Estimated by a model fitted to DFT

## bixbyite In2O3 (Ia-3), Re on In's site next to interstitial Cu
surrogate DFT-HSE06 results
association energy (Re$_{\mathrm{In}}^{•}$ + Cu$_{\mathrm{i}}^{•}$ + e⁻ ⇌ (Re$_{\mathrm{In}}$-Cu$_{\mathrm{i}}$)$^{•}$, positive means attraction): 0.4 eV

## Y3Al5O12 (Ia-3d), In migration by the interstitial mechanism, garnet, charge +3
ML-DFT-r2SCAN results
migration barrier: 1.06 eV

## zinc blende GaAs (#216), Te$_{\mathrm{As}}$–Ta$_{\mathrm{Ga}}$ pair
ML-estimated DFT-HSE06 results
remark: shallow levels aren't counted
(+2/+1) level relative to the valence band maximum: 0.4 eV

## cubic BAs (F-43m), N on As's site next to Si on As's site
surrogate DFT-HSE06 results
association energy (neutral pair from neutral constituents, positive means attraction): 0.12 eV

## 4H-SiC (P63mc), Al on Si's site next to Fe on Si's site
surrogate DFT-HSE06 results
remark: shallow levels aren't counted
(0/-1) level relative to the valence band maximum: 0.8 eV

## AlN (#186), manganese interstitial migration, wurtzite, +3 charge state
ML-predicted DFT-HSE06 results
migration barrier: 2.22 eV

## ceria (CeO$_2$) (#225), Y$_{\mathrm{Ce}}$–C$_{\mathrm{O}}$ pair
ML-estimated DFT-HSE06 results
association energy (C$_{\mathrm{O}}^{••••••}$ + Y$_{\mathrm{Ce}}$′ ⇌ (C$_{\mathrm{O}}$-Y$_{\mathrm{Ce}}$)$^{•••••}$, positive means attraction): 1.44 eV

## cubic AlAs, K$_{\mathrm{i}}$–Cd$_{\mathrm{Al}}$ pair
ML-DFT-HSE06 results
association energy (Cd$_{\mathrm{Al}}$′ + K$_{\mathrm{i}}^{•}$ ⇌ (Cd$_{\mathrm{Al}}$-K$_{\mathrm{i}}$)$^{×}$, positive means attraction): 0.51 eV